At the ML-PBEsol level, PtGe (Pnma) shows a magnetic moment of 0.000 μB per atom.
At the ML-r2SCAN+SOC level, TiSrN2 (#166) shows a r2SCAN+SOC band gap of 0.31 eV.
At the ML-r2SCAN level, Mg8Zn8Ga7AgIr8 (P4mm) shows a smallest principal Drude plasma energy ħω_p of 2.82 eV.
At the ML-r2SCAN+rVV10 level, LaZn5(10-10) [P6/mmm] on top of GaAs(110) [F-43m] shows an interface dipole (ID) of -0.85 eV.
According to ML-r2SCAN, Mg15Cu (#187) has an imaginary part of the dielectric constant due to interband transitions at 1.5 eV of 29.2.
According to ML-r2SCAN, Nb2CrTiC4 (#10) has a lowest bulk plasmon energy of 19.5 eV.
According to ML-r2SCAN+rVV10, C10H10N4OS (#2) has a mh* along c of 3.9 mₑ.
At the ML-r2SCAN level, Al2Pd4Sc3 (#164) shows a lightness (L*) of 72.7.